Properties predicted by machine learning for materials that may not exist (not simulated directly)

## amorphous In-As-Sb-Se (32 at.% As, 24 at.% Sb and 9 at.% Se, balance In)
ML-r2SCAN with HSE06's shift results
remark: a learned potential made the glass; this method failed a lab check
estimated Tauc gap: 0.4 eV

## amorphous Ta63Cu20Si17 oxide
ML-r2SCAN with HSE06's shift results
remark: a learned potential made the glass; this method failed a lab check
estimated Tauc gap: 4.5 eV

## amorphous SiAlBON (20.5 at.% Si, 14.4 at.% Al, 3 at.% B, 52.2 at.% O and 9.9 at.% N)
ML-r2SCAN with HSE06's shift results
remark: a learned potential made the glass; this method failed a lab check
estimated Tauc gap: 5.9 eV

## amorphous tin indium phosphorus oxide (In/(Sn+In+P) = 0.18, P/(Sn+In+P) = 0.1)
ML-r2SCAN with HSE06's shift results
remark: a learned potential made the glass; this method failed a lab check
estimated Tauc gap: 2.5 eV

## amorphous Te-Se-P-Sc (21 at.% Se, 15 at.% P and 5 at.% Sc, balance Te)
ML-r2SCAN with HSE06's shift results
remark: a learned potential made the glass; this method failed a lab check
estimated Tauc gap: 0.7 eV

## amorphous Ag34Nb66
ML-r2SCAN with HSE06's shift results
remark: a learned potential made the glass; this method failed a lab check
estimated Tauc gap: 2.4 eV

## amorphous Si59Al41 oxynitride with 32% N
ML-r2SCAN with HSE06's shift results
remark: a learned potential made the glass; this method failed a lab check
estimated Tauc gap: 5.5 eV

## amorphous AlZrON (36.8 at.% Al, 6.5 at.% Zr, 34.1 at.% O and 22.7 at.% N)
ML-r2SCAN with HSE06's shift results
remark: a learned potential made the glass; this method failed a lab check
estimated Tauc gap: 4.0 eV

## amorphous Si85La8Mg5K2 oxide
ML-r2SCAN with HSE06's shift results
remark: a learned potential made the glass; this method failed a lab check
estimated Tauc gap: 6.7 eV

## amorphous SiAlTaON (24 at.% Si, 12.6 at.% Al, 4.1 at.% Ta, 24.4 at.% O and 35 at.% N)
ML-r2SCAN with HSE06's shift results
remark: a learned potential made the glass; this method failed a lab check
estimated Tauc gap: 4.0 eV

## amorphous Zr58Ti42 oxynitride with 48% N
ML-r2SCAN with HSE06's shift results
remark: a learned potential made the glass; this method failed a lab check
estimated Tauc gap: 3.0 eV

## amorphous Ge-Te (45 at.% Te, balance Ge)
ML-r2SCAN with HSE06's shift results
remark: a learned potential made the glass; this method failed a lab check
estimated Tauc gap: 0.3 eV

## amorphous Zr50Al28Sc22 oxynitride with 29% N
ML-r2SCAN with HSE06's shift results
remark: a learned potential made the glass; this method failed a lab check
estimated Tauc gap: 3.7 eV

## amorphous B40Si41W19 oxynitride with 16% N
ML-r2SCAN with HSE06's shift results
remark: a learned potential made the glass; this method failed a lab check
estimated Tauc gap: 4.2 eV

## amorphous Hf58Al31Ti11 oxide
ML-r2SCAN with HSE06's shift results
remark: a learned potential made the glass; this method failed a lab check
estimated Tauc gap: 4.3 eV

## amorphous Hf56Ga31Ta13 oxide
ML-r2SCAN with HSE06's shift results
remark: a learned potential made the glass; this method failed a lab check
estimated Tauc gap: 5.0 eV

## amorphous Ge62W15Al13In10 oxide
ML-r2SCAN with HSE06's shift results
remark: a learned potential made the glass; this method failed a lab check
estimated Tauc gap: 4.5 eV

## amorphous V78Nb19Ta3 oxide
ML-r2SCAN with HSE06's shift results
remark: a learned potential made the glass; this method failed a lab check
estimated Tauc gap: 3.9 eV

## amorphous Hf18Ge7Se75
ML-r2SCAN with HSE06's shift results
remark: a learned potential made the glass; this method failed a lab check
estimated Tauc gap: 1.7 eV

## amorphous zirconium silicon aluminum oxide (Si/(Zr+Si+Al) = 0.34, Al/(Zr+Si+Al) = 0.24)
ML-r2SCAN with HSE06's shift results
remark: a learned potential made the glass; this method failed a lab check
estimated Tauc gap: 5.5 eV

## amorphous Si-Ti-O (cation ratio Si:Ti = 57:43)
ML-r2SCAN with HSE06's shift results
remark: a learned potential made the glass; this method failed a lab check
estimated Tauc gap: 4.6 eV

## amorphous Ge-Sb-Se (35 at.% Sb and 24 at.% Se, balance Ge)
ML-r2SCAN with HSE06's shift results
remark: a learned potential made the glass; this method failed a lab check
estimated Tauc gap: 0.3 eV

## amorphous silicon sodium aluminum oxide (Na/(Si+Na+Al) = 0.27, Al/(Si+Na+Al) = 0.25)
ML-r2SCAN with HSE06's shift results
remark: a learned potential made the glass; this method failed a lab check
estimated Tauc gap: 6.1 eV

## amorphous Zr-doped SiO2 (15 cation % Zr)
ML-r2SCAN with HSE06's shift results
remark: a learned potential made the glass; this method failed a lab check
estimated Tauc gap: 6.1 eV